Wherever a method is named below, the value is a machine-learned estimate of what it would give, not a calculation or measurement. Some random noise has been added.

When the Mn_Si–Co_Si center in zinc-blende SiGe (F4̄3m, No. 216, alloy in an ordered configuration) is treated with ML-HSE06, the binding energy (positive = bound) for neutral pair from neutral constituents is about 0.63 eV.
ML-HSE06 | As on S's site next to Hf on Zn's site in zinc-blende ZnS (F-43m) | pairing energy (isolated defects minus complex) for neutral defects | 3.80 eV
Checked the ML-r2SCAN dopant segregation energy for a single carbon atom replacing Si at the interface of Si(001) with an overlayer of In0.8Nb0.2O1.7 (remark: an idealized interface; a learned potential made the glass) and got -1.3 eV.
Based on ML-HSE06, the binding energy for neutral defects (positive if bound) for the Sc_Si-F_Si complex in zincblende Si0.5Ge0.5 (F-43m, cubic, chemically ordered alloy) is estimated at 2.54 eV.
For an interface between Cr3Si (A15) and SiGe(001) containing the Al_Si substitutional defect (remark: an idealized interface), the dopant segregation energy (positive if the dopant prefers the semiconductor interior to every interface site) expected from ML-r2SCAN is -0.8 eV.
The ML-r2SCAN value of the interface segregation energy for the tantalum interstitial at the boundary between Si(111) and a film of Ni3Ge (Cu3Au type) (remark: an idealized interface) is -1.6 eV.
According to ML-HSE06, the Eb (positive if bound) for neutral pair from neutral constituents for As on Ge's site next to Nb on Si's site in zinc-blende SiGe (F-43m, an ordered alloy) equals 0.9 eV.
In ML-HSE06, the binding energy (cost of moving the two defects far apart, all species neutral) associated with an extra manganese atom on the monolayer and niobium occupying one Mo site side by side in 1L MoS2 is 2.3 eV.
Note that the ML-r2SCAN interfacial segregation energy (energy at the preferred interface site, taking the semiconductor interior as zero) for the germanium-on-Si substitution at the Zr/Si(111) interface (remark: an idealized interface) is -0.42 eV.
In the ML-HSE06 description of the Fe_{i}–H_{i} center in zinc-blende Si0.5Ge0.5 (compositionally ordered alloy), the complex binding energy for neutral pair from neutral constituents (> 0 is attractive) is 2.2 eV.
Density functional theory with ML-HSE06 puts the cluster binding energy (isolated neutral vacancy and dopants minus the neutral cluster) for a vacant site bordered by one Mg and one Ga in substitutional positions in diamond-cubic germanium (Fd3̄m) at 2.5 eV.
Turning to the Au(001)/Hf-terminated SrHfO3(101) (orthorhombic perovskite type) stack with hydrogen at an areal density of 3.0 nm^-2 between the layers (remark: not checked against measurements), the ML-r2SCAN relaxed work of separation (impurity left on the energetically preferred surface) amounts to 0.5 J/m².
Note on H at the As position adjacent to Co at the Al position in zinc-blende AlAs (F-43m): binding energy (positive if they attract) (between neutral defects) with ML-HSE06 is about 0.5 eV.
The short answer is that the ML-HSE06 pair binding energy for neutral pair from neutral constituents (> 0 is attractive) for a nearest-neighbor Ru_Si–Pt_Ge pair in zinc blende SiGe (long-range-ordered alloy) is 0.3 eV.
At the ML-r2SCAN level, the impurity-modified work of separation for the In(101)/VB(111) (CrB type) interface with 1.1e15 aluminum atoms per square centimetre (remark: not checked against measurements) is 1.35 J/m².
Entry for the v_O-Ti_i associate in zirconium orthosilicate (I4_1/amd, tetragonal): ML-HSE06 binding energy (positive if they attract) (between neutral defects) = 2.6 eV.
As for VC(110) (rock salt type) covered first with chlorine at 0.81 monolayer coverage and then with In(101) (remark: this method has passed no lab check, and failed one on pairs that react), the work of separation after relaxation with ML-r2SCAN+rVV10 comes out at about 0.7 J/m².
Evaluating the impurity-modified work of separation for Mo(110) on ScPO4(100) (zircon type) with an amount of zirconium equivalent to 0.18 ML where the two meet (remark: this method failed a lab check: a work of adhesion's change between two substrates) with ML-r2SCAN+rVV10 gives about 0.8 J/m².
